compound, theory, remark, work of separation [J/m²]
Cu3Au(111)/ZrO2(001) (tetragonal zirconia structure) interface, ML-r²SCAN+rVV10, this method failed a lab check, 0.81
NiAl(110) on CoSi2(110) (fluorite structure), ML-r²SCAN+rVV10, this method failed a lab check, 3.31